These calculated values have been blurred a little, so none is exact.

The predicted binding energy (positive if they attract) (between neutral defects) for a boron–boron defect pair (BSi–BGe) in zincblende SiGe (ordered mixed crystal) (remark: B_Si(-1) can rearrange into a lower defect), using approximate HSE06, is -1.12 eV.
Applied to Ca on La's site next to a vacancy of O in rhombohedral LaAlO3 (R-3c), approximate HSE06 gives the binding energy (positive if they attract) (between neutral defects) as about 3.95 eV.
Note that the approximate HSE06 binding energy (positive if they attract) (between neutral defects) for a vacancy–lanthanum defect pair (VO–LaHf) in baddeleyite-type HfO$_2$ is about 4.51 eV.
Note that the approximate HSE06 binding energy (positive if they attract) (between neutral defects) for a defect pair of a vanadium substitutional on silicon and a magnesium substitutional on silicon in 4H-SiC is about 1.2 eV.
